Crystal & Symmetry & Theory & F$_{vib}$(600 K) [meV atom⁻¹] \\
\hline
orthorhombic SbSI (antimony sulfoiodide) & Pnma, #62 & ML-r²SCAN+rVV10 & -212 \\
monoclinic KCeSiO$_{4}$ & P2$_{1}$, #4 & ML-r²SCAN+rVV10 & -56 \\
cubic Lu$_{3}$Sb$_{5}$O$_{12}$ & I$\bar{4}$3m, #217 & ML-DFT (r2SCAN) & -81 \\
monoclinic SrLa$_{2}$CoO$_{6}$ & P2/m, #10 & ML-r²SCAN+U & -76 \\
orthorhombic ScNbO$_{4}$ (scandium niobate) & P2$_{1}$2$_{1}$2, #18 & ML-DFT (r2SCAN) & -32 \\
orthorhombic Ni$_{5}$Si & Cmmm, #65 & ML-DFT (r2SCAN) & -102 \\
rhombohedral Bi$_{3}$O & R32, #155 & ML-DFT (r2SCAN) & -235 \\
La3CoGaSe7 & P63 & ML-DFT (r2SCAN) & -198 \\
orthorhombic LaNiSn & Pnma, #62 & ML-DFT (r2SCAN) & -213 \\
orthorhombic Mg$_{2}$GeO$_{4}$ (magnesium orthogermanate) & Cmmm, #65 & ML-r²SCAN+U & -8 \\
triclinic TiAgSb$_{2}$O$_{2}$F$_{6}$ & P$\bar{1}$, #2 & ML-DFT (r2SCAN) & -113 \\
trigonal InF$_{3}$ (indium fluoride) & P$\bar{3}$c1, #165 & ML-DFT (r2SCAN) & -100 \\